Estimated by a model fitted to DFT

crystal	method	remark	work of separation [J/m²]
Li₂S(110)/NaI(110)	ML-predicted r²SCAN+rVV10	-	0.29
Sm(0001)/ScCl₃(0001)	ML-predicted r²SCAN+rVV10	this method failed a lab check: work of separation	0.74
MoB₂(101̄4)/TiC(100)	ML-predicted r²SCAN+rVV10	-	2.93
V₃Sn(100)/PdCoO₂(011̄5)	ML-predicted r²SCAN+rVV10	-	4.12
Co₂AlSi₂(0001)/Gd₂BiO₂(001)	ML-predicted r²SCAN+rVV10	-	2.43
Sb₂Te₂Se(0001)/BeSe(110)	ML-predicted r²SCAN+rVV10	-	0.24
Mo(110)/Ag₂BaSnS₄(001)	ML-predicted r²SCAN+rVV10	this method failed a lab check: work of separation	2.54
Pm-3m TiRe(110) on Pmn21 Te2SO7(010)	ML-predicted r²SCAN+rVV10	this method failed a lab check: work of separation	0.92
NiAl(110) on LaOCl(001) (matlockite structure)	ML-predicted r²SCAN+rVV10	this method failed a lab check: a work of adhesion's change between two substrates	0.31
P-3m1 SnS2(0001) on P63/mmc MoS2(0001)	ML-predicted r²SCAN+rVV10	-	0.27
Im-3 IrP3(110) on P4mm BaTiO3(110)	ML-predicted r²SCAN+rVV10	-	1.2
Ti₂O(011̄1)/RuO₂(101)	ML-predicted r²SCAN+rVV10	-	4.57
La(001) on top of WO₂(100) (tugarinovite type)	ML-predicted r²SCAN+rVV10	this method has passed no lab check, and failed one on pairs that react	2.48
ThNi₂(101̄0)/La₂O₂Te(102)	ML-predicted r²SCAN+rVV10	this method failed a lab check: work of separation	1.23
FeSn(0001)/MgAg(111)	ML-predicted r²SCAN+rVV10	-	2.1
Ta(110) on top of B-terminated W₂B(001) (CuAl2 type)	ML-predicted r²SCAN+rVV10	this method has passed no lab check, and failed one on pairs that react	5.5
Im-3m Mo(110) on P63mc BeO(10-10)	ML-predicted r²SCAN+rVV10	this method failed a lab check: work of separation	1.33
YMg(100)/ZrIr₃(100)	ML-predicted r²SCAN+rVV10	-	4.77
Fm-3m Ni(110) on P41212 SiO2(101)	ML-predicted r²SCAN+rVV10	this method failed a lab check: work of separation	2.2
ZrSi₂(001)/In(110)	ML-predicted r²SCAN+rVV10	-	1.46
fcc Co(110)/MgNb₂O₆(010)	ML-predicted r²SCAN+rVV10	this method failed a lab check: work of separation	1.58
Co₂B(101)/TaAs(103)	ML-predicted r²SCAN+rVV10	-	2.77
LaPb₃(110)/ScGe(010)	ML-predicted r²SCAN+rVV10	-	1.28
Fm-3m Pt(111) on P-6m2 WC(11-20)	ML-predicted r²SCAN+rVV10	-	5.27
monoclinic MoO₂(101̄)/TiSi(110)	ML-predicted r²SCAN+rVV10	-	2.18
NdSb(100)/HfS₂(0001)	ML-predicted r²SCAN+rVV10	this method failed a lab check: work of separation	0.57
Re(0001) on top of PtSi(210) (MnP type)	ML-predicted r²SCAN+rVV10	this method has passed no lab check, and failed one on pairs that react	3.31
MgPd(111)/SnS(100)	ML-predicted r²SCAN+rVV10	this method failed a lab check: work of separation	1.42
cubic La(111)/AgCoO₂(0001)	ML-predicted r²SCAN+rVV10	this method failed a lab check: work of separation	3.58
WSi₂(001)/SrSn(001)	ML-predicted r²SCAN+rVV10	-	1.59
P6/mmm LaZn5(11-21) on Pmmn Cu3Al(100)	ML-predicted r²SCAN+rVV10	-	2.79
V₃Ge(100)/WTe₂(001)	ML-predicted r²SCAN+rVV10	-	1.36